ML estimates for materials that may not exist (not first-principles results)

* Fe4In4B [P4/mcc]: ML-r2SCAN meta-GGA modulus of elasticity in shear 38.8 GPa
* CePo2O6 [P21/c], (11-2) surface: ML-r2SCAN meta-GGA E_vac − E_VBM 6.23 eV
* Al20 Ba9 O45 Sr6 [#103]: ML-r2SCAN meta-GGA electron effective mass 0.50 m_e
* V₂H/InAlP₂(001) stack: ML-r2SCAN meta-GGA interfacial energy γ 0.31 J/m^2
* Fe1 Ga1 Ni1 O4 [#91], (0 0 1) surface: ML-r2SCAN+U+rVV10 E_vac − E_VBM 5.85 eV
* amorphous Sb12Si27Se54Te7: an ML model of a learned potential density (d) 3.71 g/cm^3
* Mg3Be3HgSe4S3 [Fdd2]: ML-r2SCAN meta-GGA estimated bandgap energy 2.69 eV
* O7 Ta2 Zn2 [#15], tantalum vacancy: ML-r2SCAN with HSE06 band edges (remark: further charges may be stable) acceptor ionization energy (0/1-) 1.99 eV